Crystal; Space group; Functional; Electron effective mass [electron masses]
CuInSnSe₄; I4̄, #82; ML-HSE06 with spin-orbit coupling where it matters, over all directions; 0.145
NH₄GaBP₂O₈(OH); P2₁/c, #14; ML-r²SCAN; 0.54
Ba₇H₁₂I₂; P6̄, #174; ML-r2SCAN+rVV10; 1.88
K₂ThIn₂Se₈; P2₁/m, #11; ML-r2SCAN+rVV10; 0.56
Mo₃H₉N₉O₂; P2₁, #4; ML-r2SCAN+rVV10; 4.4
KYBiCl6; C2; ML-r2SCAN+U+rVV10; 4.5
Cs₂LiScCl₆; Fmm2, #42; ML-r2SCAN+rVV10; 4.7
Sr2NpO2(PO4)2; C2/m; ML-r²SCAN; 9.6
C₉H₇IN₂O; P1̄, #2; ML-r2SCAN+rVV10; 5.3
Bi₂Ge₃O₉; P1̄, #2; ML-r2SCAN, without spin-orbit coupling, over all directions; 0.99
Y₂O₂S; P3̄m1, #164; ML-r²SCAN; 0.67
Rb₂CeLaS₄; P2/m, #10; ML-r2SCAN+rVV10; 2.18
C₁₂H₂₆Br₂N₂O₂; P1̄, #2; ML-r2SCAN+rVV10; 2.20
In₂F₃; C2/m, #12; ML-r2SCAN+rVV10; 0.52
Sr6Y2O9; P-3m1; ML-r2SCAN+rVV10; 0.69
BaCdP₄O₁₂; P1, #1; ML-r²SCAN; 0.57
CaBe₄CN₂; P4/mmm, #123; ML-r²SCAN; 0.46
SiW₂S₆; R3, #146; ML-r2SCAN+rVV10; 0.80
AlSnTaO₆; P3̄1c, #163; ML-r²SCAN; 0.71
GdPO₃S; F222, #22; ML-r²SCAN; 15.7
InRuO4; I41md; ML-r²SCAN; 2.12
Zr₂Tl₄H₇ICl₄; Pmm2, #25; ML-r2SCAN+rVV10; 1.16
V3BO9; P21/c; ML-r²SCAN; 4.3
Sr₂Ca₃V₃O₁₃; P6₃/m, #176; ML-r2SCAN+U; 14.1
Cs8Bi2Se; Immm; ML-r2SCAN+rVV10; 0.227
Sr₄Mn₃HfO₁₂; R3̄m, #166; ML-r2SCAN+U; 3.6
BaSb2F8; C2/m; ML-r²SCAN; 1.31
ZrGe₂Mo₃O₆F₁₈; P2/c, #13; ML-r2SCAN+U; 20.6
ordered WTe₀.₅S₁.₅; Imm2, #44; ML-r2SCAN+rVV10; 0.56
TiSbCO5; P21/c; ML-r2SCAN+U; 5.3
KSb₃O₈; Cm, #8; ML-r²SCAN; 0.39
Sr₂NbNi₂BiAs₂O₁₂; P1̄, #2; ML-r2SCAN+U; 4.0